Estimates for ideal, clean interfaces

orthorhombic ZrTe5(010) on a hexagonal YSF(0001) substrate by ML-predicted r2SCAN+rVV10 (remark: this method failed a lab check: work of separation) → work of separation W_sep 0.26 J/m^2
rhombohedral SrCN2(01-12) on a tetragonal AlGaAs2(001) [zincblende (100)] substrate by ML-predicted r2SCAN+rVV10 → work of separation W_sep 0.79 J/m^2
tetragonal SrS2(001) on a cubic ZnGa2O4(100) substrate by ML-predicted r2SCAN+rVV10 → work of separation W_sep 2 J/m^2
P-6m2 WN(10-10) on Pm-3m ThTe(110) by ML-predicted r2SCAN+rVV10 → work of separation W_sep 2.39 J/m^2
fcc Cu(100) on a 2H delafossite AgAlO2(10-10) substrate by ML-predicted r2SCAN+rVV10 (remark: this method failed a lab check: work of separation) → work of separation W_sep 1.59 J/m^2
P63mc MoN(10-10) on I41/amd Mg2NF(001) by ML-predicted r2SCAN+rVV10 (remark: this method failed a lab check: work of separation) → work of separation W_sep 1.86 J/m^2
C2/m Nb6C5(11-1) on P63/mmc Ti2AlC(0001) by ML-predicted r2SCAN+rVV10 → work of separation W_sep 4.05 J/m^2
body-centered cubic K(100) on a hexagonal Ho(0001) substrate by ML-predicted r2SCAN+rVV10 → work of separation W_sep 0.72 J/m^2